Estimates, from a fitted model

# ML-estimated Poisson's ratio; ML-estimated Debye temperature [kelvins]; ML-estimated formation enthalpy [eV/at.]
iron nickel arsenide Fe0.9Ni0.1As, 0.22 408 -0.24
gadolinium barium aluminum oxide Gd2BaAl2O7, 0.25 506 -3.62
silver sodium chloride Ag0.09Na0.91Cl, 0.28 285 -1.97
hexagonal F2 [P63/mmc], 0.27 156 -0.22
scandium germanide Sc5Ge3, 0.19 427 -0.96
MnSiW, 0.26 408 -0.33
lithium cadmium sulfide Li2CdS2, 0.28 340 -1.21
monoclinic Pr4Zn3Ni2 intermetallic [P2/m], 0.35 196 -0.36
AlZr3CN, 0.22 537 -1.19
CuMgCo intermetallic, 0.31 342 -0.06
Al2Si3Zn3O12, 0.30 675 -2.88
Ho2Se2O5, 0.32 300 -2.46
strontium iridium carbide SrIr3C, 0.32 248 -0.19
Sm3BaB3O10, 0.31 406 -3.40
TiHf4InN4, 0.25 396 -1.58
K1.5Rb3.5NbC8N8, 0.34 175 -0.27
Cu2Ga0.04Ge0.96Se3, 0.27 242 -0.30
gallium silver bromide Ga0.06Ag0.94Br, 0.39 141 -0.52
Tl2BaH14N2, 0.29 196 -0.10
MoNbTi intermetallic, 0.36 341 -0.12
AgSn0.75Bi0.25Se2 [Fm-3m], 0.36 174 -0.31
ScAgMo3O8, 0.34 438 -2.21
La2BaSi3Ge5, 0.27 295 -0.56
Ge2Pr2Sn, 0.29 243 -0.83